Formula; Symmetry; Theory; Estimated smallest direct gap [eV]
CsI; Pm-3m; ML-r2SCAN+rVV10; 4.6
NaLaSn2Se4; P2/m; ML-r2SCAN+rVV10; 1.2
RbNa2BS3; Pmmn; ML-HSE06+D3; 3.7
Sr3BaGe2; Ibam; ML-r²SCAN; 0.4